Surrogate-model predictions

Compound, Functional, Work of separation [J/m²]
cubic AuZn(100) deposited on hexagonal Ho(0001), ML-estimated r2SCAN+rVV10, 3.3
I-42m Cu2HgSiTe4(110) on Pnma LaYO3(100), ML-estimated r2SCAN+rVV10, 0.8
P42/mnm RuO2(100) on P4/mbm Mo3B2(201), ML-estimated r2SCAN+rVV10, 3.9
Fm-3m Rh(110) on Im-3m W(100), ML-estimated r2SCAN+rVV10, 5.9